Estimates for ideal, clean interfaces

Task: estimate the estimated r²SCAN+rVV10 result for NiGe(001) on top of Ti3O(0001).
Answer: ideal work of separation (W_sep) 3.98 J/m^2

Q: What does estimated r²SCAN+rVV10 give for tetragonal ZrO2(100) on top of SnWO4(010)?
A: The ideal work of separation (W_sep) is 1.02 J/m^2.